{"formula": "Mg3FeSi4O12", "sg": "Pm", "xc": "ML-r²SCAN+U and HSE06", "εs": 8.5}